Machine-learning estimates, not calculations

compound & space group & case & method & remark & result \\
\hline
monoclinic ZrO2 & P21/c & Ge on the Zr site paired with In in place of one Zr atom & estimated HSE06 & shallow levels aren't counted & transition level above valence band (-1/-3) 3.89 eV \\
zircon-type HfSiO4 & - & carbon at an oxygen site next to molybdenum on the silicon site & ML-predicted HSE06 & shallow levels aren't counted & ε(+2/+1) above the valence band maximum 2.26 eV \\
fluorite CaF2 & - & Cl on the F sublattice and one Mg atom in place of a host Ca atom side by side & ML-HSE06 & shallow levels aren't counted & 0/-1 level, VBM-referenced 9.38 eV \\
monoclinic HfO2 & P21/c & nearest-neighbour configuration of an interstitial N atom and Se on the O sublattice & ML-estimated HSE06 & shallow levels aren't counted & ε(+3/+2) referenced to the valence band edge 1.73 eV \\
4H-SiC & P63mc & nearest-neighbor pair of interstitial O and Bi replacing a C atom & ML-HSE06 & shallow levels aren't counted & position of the +2/+1 level above the VBM 0.25 eV \\
tetragonal SrTiO3 & - & 1NN complex of a single Zn atom replacing Sr with La on the Sr sublattice & surrogate HSE06 & shallow levels aren't counted & +2/+1 level, VBM-referenced 0.36 eV \\
α-quartz SiO2 & P3221 & B on Si's site next to Hf on Si's site & ML-predicted HSE06 & shallow levels aren't counted & +1/0 thermodynamic level (from VBM) 0.33 eV \\
cubic Sc2O3 & Ia-3 & complex of Cu substituting for Sc and Mn substituting for Sc & estimated HSE06 & shallow levels aren't counted & ε(-1/-2) above the valence band maximum 3.04 eV \\
diamond (C) & - & nearest-neighbor pair of interstitial Ni and substitutional Al on the C sublattice & ML-estimated HSE06 & shallow levels aren't counted & transition level above valence band (+1/0) 0.92 eV \\
zinc-blende GaAs & - & Fe on Ga's site next to a vacancy of As & estimated HSE06 & shallow levels aren't counted & 0/-1 ionization level above the VBM 1 eV \\
Hf0.5Zr0.5O2 in hafnia's polar orthorhombic form, with Hf and Zr in alternate (001) planes & - & nearest-neighbour pair of Na on the Hf sublattice and one Ta atom in place of a host Zr atom & ML-estimated HSE06 & shallow levels aren't counted & position of the 0/-2 level above the VBM 1.38 eV \\
cubic CdTe & - & Li_i-Ni_i complex & ML-predicted HSE06 & shallow levels aren't counted & position of the +2/+1 level above the VBM 0.19 eV \\
anatase (TiO2) & - & substitutional Ga on the Ti sublattice paired with a Sn_Ti substitution & ML-estimated HSE06 & shallow levels aren't counted & 0/-1 charge-state transition energy above the VBM 0.75 eV \\
rutile GeO2 & P42/mnm & interstitial Na as a nearest neighbour of one H atom in an interstitial position & ML-HSE06 & shallow levels aren't counted & ε(+2/0) above the valence band maximum 3.61 eV \\
β-Si3N4 & - & C on N's site next to C on N's site & ML-estimated HSE06 & shallow levels aren't counted & position of the +1/0 level above the VBM 1 eV \\
crystalline InGaZnO4, with Ga and Zn ordered in rows & - & complex of substitutional I on the O sublattice and Si at an O site & ML-estimated HSE06 & shallow levels aren't counted & +7/+5 level, VBM-referenced 0.73 eV \\